Neural-network predictions for materials that may not exist:

| Formula | Symmetry | Theory | Remark | Highest optical phonon frequency at Γ [cm-1] |
|---|---|---|---|---|
| Na5Al6In9S25 | P21212 | ML-DFT-HSE06 | without LO-TO splitting | 519 |
| triclinic Zn$_{6}$Ca$_{2}$SiSb$_{3}$AsSe$_{4}$ | P-1 | ML-r2SCAN+rVV10 | without LO-TO splitting | 359 |
| rhombohedral Ti$_{2}$ScRbO$_{6}$ | R-3 | ML-PBE0 | without LO-TO splitting | 747 |
| rhombohedral Mo$_{2}$FeNa$_{3}$O$_{9}$ | R3m | ML-r2SCAN+U | without LO-TO splitting | 961 |
| cubic PtSrSi | P2$_{1}$3 | ML-DFT-r2SCAN | without LO-TO splitting | 391 |
| monoclinic BeLa$_{2}$Na$_{2}$K$_{4}$P$_{6}$ | C2 | ML-DFT-r2SCAN | without LO-TO splitting | 649 |
| cubic Rb$_{2}$SeCl$_{6}$ | Fm-3m | ML-r2SCAN+rVV10 | without LO-TO splitting | 297 |
| cubic Ni$_{3}$SrSb$_{3}$ | Pm-3 | ML-DFT-r2SCAN | without LO-TO splitting | 220 |